Crystal  Functional  Remark  Form. energy [eV per atom]
a-SiO₂–Ta₂O₅–Al₂O₃ (93.6 mol% SiO₂, 3.7 mol% Ta₂O₅, 2.7 mol% Al₂O₃)  ML-r2SCAN  a learned potential made the glass  -2.93
amorphous Se62La38 oxide  ML-r2SCAN  a learned potential made the glass  -2.25
a-Sr₀.₄₈Si₀.₄₇Y₀.₀₅O₁.₀₉N₀.₂₇  ML-r2SCAN  a learned potential made the glass  -2.80
a-Mg₅Ge₂₇Te₁₈Se₅₀ (at.%)  ML-r2SCAN+D3  a learned potential made the glass  -0.18
a-Ga₁₁Si₁₂As₅S₇₂ (at.%)  ML-r2SCAN+D3  a learned potential made the glass  -0.37
amorphous Te83Ta17 oxynitride with 19% N  ML-r2SCAN  a learned potential made the glass  -1.47
a-Si₂₃As₁₈Te₅₉ (at.%)  ML-r2SCAN+D3  a learned potential made the glass  0.05
a-Si₀.₆₂Ta₀.₃₈O₁.₉₄N₀.₁₇  ML-r2SCAN  a learned potential made the glass  -2.74
a-Ge₁₄Si₂₁As₉Se₂₉S₂₇ (at.%)  ML-r2SCAN+D3  a learned potential made the glass  -0.33
a-Al₂O₃–Sc₂O₃–Ta₂O₅ (52 mol% Al₂O₃, 32 mol% Sc₂O₃, 16 mol% Ta₂O₅)  ML-r2SCAN  a learned potential made the glass  -3.25
amorphous Si80Al13Y7 oxynitride with 39% N  ML-r2SCAN  a learned potential made the glass  -2.18
amorphous Si78Al19Ti3 oxynitride with 37% N  ML-r2SCAN  a learned potential made the glass  -2.17
a-Ge₂₉Si₁₆As₇Te₂₃S₂₅ (at.%)  ML-r2SCAN+D3  a learned potential made the glass  -0.11
a-Si₀.₆₉Mg₀.₃₁O₁.₄N₀.₁₉  ML-r2SCAN  a learned potential made the glass  -2.66
a-Ge₂₃Si₅Se₄₁S₃₁ (at.%)  ML-r2SCAN+D3  a learned potential made the glass  -0.23
a-Mg₀.₄₁Si₀.₃La₀.₂₉O₀.₉₅N₀.₃₃  ML-r2SCAN  a learned potential made the glass  -2.63
amorphous Sc39Sr32Si29 oxide  ML-r2SCAN  a learned potential made the glass  -3.37
a-Y₂O₃–MgO–Ta₂O₅–SiO₂ (48.8 mol% Y₂O₃, 34.6 mol% MgO, 8.7 mol% Ta₂O₅, 7.9 mol% SiO₂)  ML-r2SCAN  a learned potential made the glass  -3.40
a-SiO₂–TiO₂–SrO (44 mol% SiO₂, 38 mol% TiO₂, 18 mol% SrO)  ML-r2SCAN  a learned potential made the glass  -3.07
a-Ga₈Sb₃₁S₆₁ (at.%)  ML-r2SCAN+D3  a learned potential made the glass  -0.29
a-Ga₃Si₁₇Te₁₉Se₆₁ (at.%)  ML-r2SCAN+D3  a learned potential made the glass  -0.20
amorphous As21S62Te17  ML-r2SCAN+D3  a learned potential made the glass  0.03
a-Al₂O₃–Y₂O₃–SiO₂ (65.1 mol% Al₂O₃, 23.6 mol% Y₂O₃, 11.3 mol% SiO₂)  ML-r2SCAN  a learned potential made the glass  -3.29
amorphous Al59Si29Sc12 oxide  ML-r2SCAN  a learned potential made the glass  -3.12